A fitted model's guesses for real and hypothetical materials (not first-principles results)

With ML-r2SCAN with HSE06 band edges, we obtain for antisite Ca on the Ga sublattice in monoclinic Ca3Ga2N4 (space group #15) (remark: further charges may be stable) a (0/−) defect level above the top of the valence band of 0.6 eV.
With ML-r2SCAN+rVV10, we obtain for PrScO3(100) on LaGaO3(100) (remark: this method failed a lab check) a separation work of 3.1 J/m2.
Calculations on tetragonal Ga3Ge2O8 (space group #99) with ML-r2SCAN meta-GGA (remark: without LO-TO splitting) yield a highest optical phonon frequency at Γ of 845 1/cm.
With ML-r2SCAN, quasi-harmonic to first order, we obtain for tetragonal PdZr2 (space group #140) a mean linear thermal expansion coefficient at 300 K from r2SCAN of 10 ppm/K.
Calculations on amorphous Si55Cu45 oxynitride with 38% N with ML-r2SCAN+rVV10 (remark: a learned potential made the glass) yield a density of 3.6 g/cm3.
Calculations on tetragonal GaMg2Ni4 (space group #107) with ML-r2SCAN meta-GGA yield an estimated bandgap energy of 0.0 eV.
Calculations on Si0.53125Ge0.46875/In0.1875Al0.8125As0.125P0.875 on GaAs(001) with ML-HSE06 + spin-orbit coupling (remark: this method failed a lab check) yield a hole barrier from Si0.53125Ge0.46875 into In0.1875Al0.8125As0.125P0.875 of 1.0 eV.
With ML-HSE06, on the structure from r2SCAN, we obtain for monoclinic CdP4ThZn2 (space group #4) a HSE06 electronic dielectric constant of 12.
With ML-r2SCAN+rVV10, we obtain for a-Si–Sr–O–N (33.7 at.% Si, 2.5 at.% Sr, 51.7 at.% O and 12.1 at.% N) (remark: a learned potential made the glass) a formation energy per atom (E_form) of -2.6 eV per atom.
Calculations on a-Ge35In4Se61 with ML-r2SCAN+rVV10 (remark: a learned potential made the glass) yield a density of 4.5 g/cm3.
With ML-r2SCAN+rVV10, we obtain for TaGe2(10-10) on CoSi2(110) (remark: this method failed a lab check) a separation work of 3.0 J/m2.
Calculations on Pb(110) on LaYO3(100) with ML-r2SCAN+rVV10 with HSE06 band edges (remark: this method failed a lab check) yield a Schottky barrier Φn of 2.9 eV.
Calculations on a LaPt5/AlGaSb2(110) stack with ML-r2SCAN with HSE06 band edges (remark: this method failed a lab check) yield a Schottky barrier Φn of 0.5 eV.
Calculations on a (11-20) slab of hexagonal AgPSr (space group #194) (from the bulk band edges) with ML-HSE06 hybrid DFT yield a VBM depth below vacuum of 3.3 eV.
Calculations on a (1 -1 0) slab of triclinic CuIn2O4W (space group #1) with ML-r2SCAN meta-GGA yield a r²SCAN adsorption energy of CO of -0.7 eV.
With an ML model of the study of adsorption in HSE06 (starting from r2SCAN's structures), we obtain for a (1 1 2) slab of tetragonal Ba4CaPm2 (space group #139) an oxygen adsorption energy calculated with the HSE06 hybrid functional of -2.8 eV.